Surrogate-model predictions

[ML-HSE06] diamond, Bi in place of one C atom paired with a K interstitial: neutral-state association energy = 3.22 eV
[ML-predicted HSE06] monoclinic HfO2, one N atom in an interstitial position in the first coordination shell of one In atom in place of a host Hf atom: binding energy at E_F = the host's own trapped hole's level = 0.65 eV
[ML-HSE06] α-Al2O3 in R-3c, V_Al-K_i pair: binding energy for v_Al(-3) + K_i(+1) → v_Al–K_i(-2) = 2.81 eV
[surrogate HSE06] β-Si3N4 in P63/m, La on Si's site next to Zr on Si's site: binding energy at E_F = mid-gap = 0.2 eV
[surrogate HSE06] wurtzite GaN in P63mc, Sc atom occupying a Ga site beside an Ag_Ga substitution: binding energy (positive if they attract) (between neutral defects) = 0.08 eV
[ML-HSE06] beta-Ga2O3 in C2/m, Nb in place of one Ga atom paired with a Cr_i interstitial: defect-pair binding energy for Nb_Ga(+1) + Cr_i(+1) → Nb_Ga–Cr_i(+2) = -0.11 eV
[estimated HSE06] silicon, first-neighbour pair formed by P substituting for Si and Cu at an interstitial site: binding energy, neutral complex from neutral partners = 0.45 eV
[ML-HSE06] HfZrO4 in Pc, nearest-neighbor pair of a S_O substitution and C substituting for O, an ordered alloy: fixed-charge binding energy (q = -2) = 0.17 eV
[ML-estimated HSE06] In0.5Ga0.5As, with In and Ga in alternate (001) planes (the real alloy is mostly random), nearest-neighbour configuration of Ta occupying one In site and a single Ga vacancy: binding energy with the Fermi level at the valence band's top = 0.9 eV
[estimated HSE06] bulk 2H-MoS2, S on Mo's site next to a vacancy of S: pair binding energy (S_Mo(0) + v_S(0) → S_Mo–v_S(0)) = 0.76 eV